Properties predicted by machine learning for real and hypothetical materials

We ran ML-r2SCAN+rVV10 on a stack of two Nb2CuTe4 monolayers (remark: this method failed a lab check) and found that its work of separation is 0.414 J/m².

When the a-SiO2/a-HfO2 interface with Mg–Bi oxide interlayer (cation ratio 75:25) is calculated with ML-r2SCAN (remark: a learned potential made the glass; this method failed a lab check; the HfO2 is largely crystalline), the threshold shift is -0.520 V.